A fitted model's guesses for possibly hypothetical materials (not simulated directly):

crystal, functional, remark, VBO (film − the substrate) [eV]
P-3m1 La2O3(0001) on F-43m ZnSe(100), ML-r2SCAN+rVV10 with HSE06 band edges, -, -1.53
P-3m1 La2O3(01-11) on R-3m RbTmO2(10-14), ML-r2SCAN+rVV10 with HSE06 band edges, 4f levels left out, -0.14
rhombohedral Ba₃As₂O₈(011̄2)/monoclinic La₂SiO₅(101̄) interface, ML-r2SCAN+rVV10 with HSE06 band edges, -, -0.55
Pnma ThSe2(100) on Cmcm InBr(110), ML-r2SCAN+rVV10 with HSE06 band edges, -, -0.96
tetragonal CaHCl(001)/monoclinic La₂Si₂O₇(001) interface, ML-r2SCAN+rVV10 with HSE06 band edges, -, 0.92
orthorhombic BaAu₂P₄(001)/tetragonal ZnAl₂Se₄(100) interface, ML-r2SCAN+rVV10 with HSE06 band edges, -, 1.57
monoclinic BiSe₂(100)/tetragonal TbPO₄(100) interface, ML-r2SCAN+rVV10 with HSE06 band edges, 4f levels left out, 3.15
tetragonal ZnGeP₂(101)/orthorhombic Ag₂GeS₃(100) interface, ML-r2SCAN+rVV10 with HSE06 band edges, -, 0.52
monoclinic Zn₃Mo₂O₉(001)/monoclinic Ta₂O₅(100) interface, ML-r2SCAN+rVV10 with HSE06 band edges, -, 0.65
trigonal Ge₂Sb₂Te₅(0001)/cubic Rb₂Se(110) interface, ML-r2SCAN+rVV10 with HSE06 band edges, -, 0.48
cubic NaH(100)/trigonal La₂O₃(011̄1) interface, ML-r2SCAN+rVV10 with HSE06 band edges, -, 0.65
"tetragonal Cu₂CdSnS₄(001)/tetragonal ZnGeAs₂(100) interface, lattice match 2", ML-r2SCAN+rVV10 with HSE06 band edges, -, -0.68
orthorhombic SnS(100)/cubic AgSbF₆(100) interface, ML-r2SCAN+rVV10 with HSE06 band edges, -, 2.49
cubic Cu₃TaS₄(110)/tetragonal SnO₂(100) interface, ML-r2SCAN+rVV10 with HSE06 band edges, -, 2.57
rhombohedral MgAl₂Se₄(0001)/tetragonal LiOH(001) interface, ML-r2SCAN+rVV10 with HSE06 band edges, -, 0.99
orthorhombic Cd₂GeAs₄(100)/monoclinic MnPS₃(001) interface, ML-r2SCAN+rVV10 with HSE06 band edges, -, 1.77
cubic Cu₃VSe₄(110)/trigonal Te(101̄0) interface, ML-r2SCAN+rVV10 with HSE06 band edges, -, -0.26
monoclinic SrBiO₃(101̄)/tetragonal PbTiO₃(100) interface, ML-r2SCAN+rVV10 with HSE06 band edges, -, 0.61
cubic KBr(100)/rhombohedral SrNiF₆(101̄0) interface, ML-r2SCAN+rVV10 with HSE06 band edges, -, 2.94
triclinic Mg₂V₂O₇(001)/cubic Rb₃AuO(100) interface, ML-r2SCAN+rVV10 with HSE06 band edges, -, -3.28
monoclinic Cu₂SiSe₃(010)/cubic La₂Zr₂O₇(110) interface, ML-r2SCAN+rVV10 with HSE06 band edges, -, 2.75
tetragonal SnF₄(001)/rhombohedral RbYS₂(101̄4) interface, ML-r2SCAN+rVV10 with HSE06 band edges, -, -5.24
orthorhombic InS(100)/tetragonal Cu₂S(101) interface, ML-r2SCAN+rVV10 with HSE06 band edges, -, -1.30
R-3c Al6Ge5(11-20) on P-4m2 Si3Ge(110) [diamond structure (100)], ML-r2SCAN+rVV10 with HSE06 band edges, -, 0.24
"cubic CuCl(110)/orthorhombic CaSc₂O₄(001) interface, lattice match 2", ML-r2SCAN+rVV10 with HSE06 band edges, -, 1.91
rhombohedral SrCN₂(011̄2)/rhombohedral MoS₂(0001) interface, ML-r2SCAN+rVV10 with HSE06 band edges, -, 0.27
"cubic ThNiSn(100)/cubic YNiSb(110) interface, lattice match 2", ML-r2SCAN+rVV10 with HSE06 band edges, -, -0.18
orthorhombic BeSiN₂(010)/hexagonal Si₃N₄(101̄0) interface, ML-r2SCAN+rVV10 with HSE06 band edges, -, -0.75
"rhombohedral MoS₂(0001)/monoclinic Ba₂TiO₄(001) interface, lattice match 2", ML-r2SCAN+rVV10 with HSE06 band edges, -, 0.06
Fm-3m Mg2Ge(110) on Cmcm CaSO4(100), ML-r2SCAN+rVV10 with HSE06 band edges, -, 5.53
orthorhombic CuSbS₂(001)/TiO₂(110) [P4₂/mnm] interface, ML-r2SCAN+rVV10 with HSE06 band edges, -, 2.29
Pnma YF3(101) on F-43m InAs(110), ML-r2SCAN+rVV10 with HSE06 band edges, -, -6.14